amorphous YSmO$_3$ in contact with gallium nitride
functional: ML-r²SCAN with hybrid band edges
remark: a learned potential made the glass; this method failed a lab check; 4f levels left out
ΔE$_c$ (YSmO$_3$ relative to GaN): 1.3 eV

hafnium nitride (100)/1L-SnSe$_2$ contact
functional: ML-r²SCAN+rVV10
ideal work of separation (unrelaxed): 3.0 J m⁻²